compound & symmetry & system & functional & remark & result \\
\hline
Os$_{3}$Al$_{2}$Ge$_{3}$ & P$\bar{4}$n2 & $\mathrm{Sb_{Ge}}$ center & ML-HSE06 hybrid DFT & further charges may be stable & (0/-1) CTL below the CBM 0.04 eV \\
Mo$_{3}$SeO$_{12}$ & P1 & - & ML-r2SCAN shifted to the HSE06 gap & - & photon energy hν at the 10 per micron onset of direct absorption 3.82 eV \\
Pt$_{3}$GaSi$_{5}$ & Pmn2$_{1}$ & - & ML-r2SCAN meta-GGA & - & C$_{33}$ 270 GPa \\
Sr$_{3}$B$_{7}$O$_{13}$I & F$\bar{4}$3c & - & ML-HSE06 hybrid DFT & - & R (below E$_{g}$) 0.068 \\